Estimated by a model fitted to DFT

Crystal	Method	Remark	Work of separation [J m⁻²]
Ca(001) bonded to monazite-type LaPO₄(010)	ML-predicted r²SCAN+rVV10	this method failed a lab check: a work of adhesion's change between two substrates	0.7
tetragonal Ti₂N(110) grown on tetragonal NbRu(111)	ML-predicted r²SCAN+rVV10	-	4.7
orthorhombic ZrSi(001) grown on tetragonal Nb₅Si₃(101)	ML-predicted r²SCAN+rVV10	-	4.2
P4/mbm Ta3B2(111) on P63/mmc Hf(0001)	ML-predicted r²SCAN+rVV10	-	4.7
tetragonal WB(112) grown on hexagonal LaGa₂(101̄2)	ML-predicted r²SCAN+rVV10	-	2.7
Fm-3m LaS(100) on F-43m ZnTe(110)	ML-predicted r²SCAN+rVV10	this method failed a lab check: work of separation	0.8
rhombohedral BaGeF₆(112̄0) grown on tetragonal Zr₃GeO₈(101)	ML-predicted r²SCAN+rVV10	-	0.9
Cmcm HfSi2(001) on I4/mmm TiAl3(101)	ML-predicted r²SCAN+rVV10	-	3.1
CuZn(110) bonded to sinoite-type Si₂N₂O(010)	ML-predicted r²SCAN+rVV10	this method failed its lab check	1.8
monoclinic Cu₆Sn₅(001) grown on rhombohedral Zr₃O(101̄1)	ML-predicted r²SCAN+rVV10	-	2.9
hexagonal CoSn(202̄1) grown on orthorhombic ZrSi(001)	ML-predicted r²SCAN+rVV10	-	2.7
orthorhombic Bi₂SiO₅(110) grown on orthorhombic Bi₂GeO₅(100)	ML-predicted r²SCAN+rVV10	-	0.8
monoclinic Cu₆Sn₅(110) grown on cubic TiC(100)	ML-predicted r²SCAN+rVV10	-	2
I4/mcm Pt3Ge(101) on C2/c Pd5B2(100)	ML-predicted r²SCAN+rVV10	-	3.1
cubic V(100) grown on orthorhombic BaZnOS(110)	ML-predicted r²SCAN+rVV10	this method failed a lab check: work of separation	2.9
tetragonal Zr₂Si(101) grown on hexagonal Ti₂GaC(0001)	ML-predicted r²SCAN+rVV10	-	3.5
Pm-3m BaZrO3(110) on P4/nmm BiOI(001)	ML-predicted r²SCAN+rVV10	-	0.3
trigonal HfTe₂(0001) grown on tetragonal PbTiO₃(100)	ML-predicted r²SCAN+rVV10	this method failed a lab check: work of separation	0.4
orthorhombic YGe₃(010) grown on trigonal BaMg₂Sb₂(0001)	ML-predicted r²SCAN+rVV10	this method failed a lab check: work of separation	1.3
Fm-3m Au(110) on P-6m2 MoP(0001)	ML-predicted r²SCAN+rVV10	-	3.5
I4/mmm Mn3Ga(001) on Ibam SiS2(110)	ML-predicted r²SCAN+rVV10	this method failed a lab check: work of separation	1.2
rhombohedral Bi₂Te₃(0001) grown on trigonal ZrS₂(0001)	ML-predicted r²SCAN+rVV10	-	0.3
P6/mmm LaZn5(0001) on P6/mmm MgB2(0001)	ML-predicted r²SCAN+rVV10	-	4.2
P6/mmm LaCu2(10-10) on Fd-3m LaRh2(110)	ML-predicted r²SCAN+rVV10	-	3.2